Within ML-r2SCAN meta-GGA, the C–Si antisite pair in CNb₅Si₃ (space group R3, no. 146) (charge: 0) is found to have a site-exchange energy for two neighboring atoms of 3.98 eV.

Within ML-r2SCAN+rVV10, Al₂P₃Rb₃ (space group P2₁/m, no. 11) (300 K) is found to have a lattice thermal conductivity κ_pure of isotopically pure material of 1.37 W/m-K.

Within ML-r2SCAN meta-GGA, amorphous SiO₂/HfO₂ with a mixed-oxide dipole layer (75% Cs, 25% Po) (remark: a learned potential made the glass; this method failed a lab check; the HfO2 is largely crystalline) is found to have a V_t shift of -1.936 V.

AsAuCuMg₈ (space group P4̄, no. 81) was studied in ML-r2SCAN meta-GGA, where its resistivity ρ at 300 K equals 17.4 μΩ·cm.

Bi₂Hf₄Ir₅RhSb₄Ti₂ (space group P4̄m2, no. 115) was studied in ML-r2SCAN meta-GGA, where its high-frequency dielectric constant ε_∞ (r2SCAN) equals 17.2.

Within ML-r2SCAN+rVV10 with HSE06 band edges, Ir(111) on Ga2O3(100) (β-gallia structure) is found to have a Schottky barrier to the conduction band of 0.96 eV.

Within ML-r2SCAN meta-GGA, Be₂CdS₂Se₄Zn₃ (space group P1̄, no. 2) is found to have a high-frequency dielectric constant ε_∞ of 5.86.

Within ML-r2SCAN meta-GGA, Ba2Ir (space group Pnnm) is found to have a bulk modulus B_0 of 22.0 GPa.

Within ML-r2SCAN+rVV10, amorphous Zr89Al11 oxynitride with 71% N (remark: a learned potential made the glass) is found to have a density ρ of 5.38 g/cm3.

Within ML-r2SCAN+rVV10, Fm-3m Ir(110) on Fm-3m NdS(100), fit 2 (remark: this method failed a lab check) is found to have a work per unit area to separate the interface into two free surfaces of 3.21 J m-2.

Substitutional oxygen on the sulfur site (OS) in wurtz-stannite Ag₂CdGeS₄ was studied in ML-r2SCAN with HSE06 band edges (remark: further charges may be stable), where its (0/−1) acceptor level above the valence band equals 1.96 eV.

Within ML-r2SCAN+rVV10, the As(011̄2)/1L-ZrNCl junction is found to have an unrelaxed work of adhesion of 0.27 J m-2.